Surrogate-model predictions

hexagonal WSe2(0001) covered by cubic BP(111)A by surrogate r2SCAN+rVV10 -> work of separation 0.74 J/m²
orthorhombic Ca2SiO4(100) covered by tetragonal CaO2(001) by surrogate r2SCAN+rVV10 -> work of separation 0.69 J/m²
Ni(111) deposited on CrB-structured TaB(101) by surrogate r2SCAN+rVV10 (remark: this method has passed no lab check, and failed one on pairs that react) -> work of separation 4.17 J/m²
TiN(001) deposited on ruthenium diboride-structured OsB2(210) by surrogate r2SCAN+rVV10 (remark: this method has passed no lab check, and failed one on pairs that react) -> work of separation 1.72 J/m²
P4/mmm NbIr(100) on P63/mmc Ti2AlN(0001) by surrogate r2SCAN+rVV10 -> work of separation 5.72 J/m²
P6/mmm ZrB2(11-20) on P21/m NbSe3(10-1) by surrogate r2SCAN+rVV10 -> work of separation 1.32 J/m²
trigonal MgI2(0001) covered by monoclinic Ni3Sn4(001) by surrogate r2SCAN+rVV10 (remark: this method failed a lab check: work of separation) -> work of separation 0.26 J/m²
P63/mmc Ti2InN(0001) on I4/mmm TiAl3(112) by surrogate r2SCAN+rVV10 -> work of separation 4 J/m²
body-centered cubic Nb(100) covered by orthorhombic CrB(010) by surrogate r2SCAN+rVV10 -> work of separation 5.09 J/m²
Pnnm CuSe2(001) on I4/mcm Zr2Ni(101) by surrogate r2SCAN+rVV10 -> work of separation 4.08 J/m²
tetragonal Bi2OS2(001) covered by cubic LaRh2(111) by surrogate r2SCAN+rVV10 (remark: this method failed a lab check: work of separation) -> work of separation 1.63 J/m²
tetragonal SnO(001) covered by hexagonal MoC(11-20) by surrogate r2SCAN+rVV10 (remark: this method failed a lab check: work of separation) -> work of separation 1.39 J/m²
HfO2(001) [Pbca] covered by cubic PbS(111) by surrogate r2SCAN+rVV10 -> work of separation 0.51 J/m²
hexagonal YSi2(10-10) covered by cubic TaIr3(110) by surrogate r2SCAN+rVV10 -> work of separation 4.8 J/m²
P41212 Ti5Si4(101) on Fm-3m RbCl(110) by surrogate r2SCAN+rVV10 (remark: this method failed a lab check: work of separation) -> work of separation 0.51 J/m²
tetragonal Zr3Te(110) covered by tetragonal Zr2Si(211) by surrogate r2SCAN+rVV10 -> work of separation 3.53 J/m²
H-phase Ti2AlN(0001) covered by orthorhombic Nb2C(201) by surrogate r2SCAN+rVV10 -> work of separation 4.57 J/m²
monoclinic As2S3(010) covered by cubic Li2Se(110) by surrogate r2SCAN+rVV10 -> work of separation 0.42 J/m²
I4/mmm TaNi2(112) on R-3m RbTbSe2(10-14) by surrogate r2SCAN+rVV10 (remark: this method failed a lab check: work of separation) -> work of separation 1.83 J/m²
orthorhombic SiS2(010) covered by rhombohedral Bi(0001) by surrogate r2SCAN+rVV10 (remark: this method failed a lab check: work of separation) -> work of separation 0.23 J/m²
cotunnite-type BaH2(001) covered by trigonal La2O2S(0001) by surrogate r2SCAN+rVV10 -> work of separation 0.82 J/m²
tetragonal InBi(001) covered by tetragonal Co2B(101) by surrogate r2SCAN+rVV10 -> work of separation 1.9 J/m²
tetragonal MoO2(100) covered by D03-ordered Fe3Al(100) by surrogate r2SCAN+rVV10 -> work of separation 2.85 J/m²
AlB2-type YbSi2(11-20) covered by face-centered cubic Pb(111) by surrogate r2SCAN+rVV10 -> work of separation 1.09 J/m²
cubic YH2(111) covered by tetragonal Sn(101) by surrogate r2SCAN+rVV10 -> work of separation 1.38 J/m²
trigonal CaZn2As2(10-11) covered by tetragonal MgSiAs2(110) by surrogate r2SCAN+rVV10 -> work of separation 0.47 J/m²
V(110) on Mo-ended SrMoO3(001) (cubic perovskite structure) by surrogate r2SCAN+rVV10 (remark: this method has passed no lab check, and failed one on pairs that react) -> work of separation 3.87 J/m²
rhombohedral RbLuO2(10-14) covered by rhombohedral Y6WO12(11-20) by surrogate r2SCAN+rVV10 -> work of separation 1.1 J/m²
Fd-3m NdMg2(100) on Fd-3m LaRu2(100) by surrogate r2SCAN+rVV10 -> work of separation 2.94 J/m²
P63mc GaN(11-20) on Pm-3m SrMnO3(100) by surrogate r2SCAN+rVV10 -> work of separation 3.06 J/m²
hexagonal AlB2(0001) covered by hexagonal WB2(10-12) by surrogate r2SCAN+rVV10 -> work of separation 3.27 J/m²
Fm-3m LiI(100) on P-3m1 La2O2Se(0001) by surrogate r2SCAN+rVV10 -> work of separation 0.5 J/m²